Estimates, from a fitted model

Columns: ML-estimated energy of formation [eV/atom]; ML-estimated Young's modulus [GPa]; ML-estimated shear modulus [GPa]
NdBr: -1.60, 49.2, 18.9
Li4MgTe2Pd2O9: -1.69, 82, 32.4
Li0.8Sb1.2: -0.34, 43.8, 17.6
ScCr0.9Co0.1O3: -3.12, 254, 102
TbLa12: -0.04, 37.7, 14.9
Y4Mn3Ti2Pb4O20: -2.63, 157, 63
Ge4Mn: -0.03, 152, 62
B0.71P1.29: -0.34, 209, 88
Sr5Ga3F19: -3.68, 77, 30.5
InNaCs2Br6: -1.70, 23.9, 9.5
HfCO4: -2.72, 213, 84
Al2SiS4F2: -1.88, 64, 25.8
Sm6Li2SeS9: -2.21, 84, 34.2
SrLiN: -0.60, 76, 30.9
Tl2TbH4Br13: -0.83, 11.6, 4.48
ScI3: -1.40, 23.5, 9.2
YP3: -0.89, 109, 43.7
SrYb3O: -1.37, 60, 25.0
Mn3O: -0.83, 177, 69
KSbGe2O6: -1.84, 69, 26.7
cubic Ag3In7 [Im-3m, No. 229]: -0.06, 42.9, 15.1
RbNa2LuCl6: -2.37, 25.1, 9.9
GdKSIBr: -2.00, 29.4, 11.7
Fe2TiCl6: -1.40, 26.2, 10.0